# A fitted model's guesses (not calculations)

- tetragonal Sr2Y2Zn3Si5 in #83: ML-DFT-r2SCAN reflectivity for light of wavelength 550 nm 48.2 %
- tetragonal LaNi2Ga2 in #129: ML-DFT-r2SCAN reflectivity for light of wavelength 550 nm 56.3 %